{"formula": "MnNi₃Al₄ intermetallic", "sg": "R3̄m, rhombohedral", "case": "(101̄7) surface", "xc": "ML-r2SCAN", "E_vac − EF [eV]": 4.52}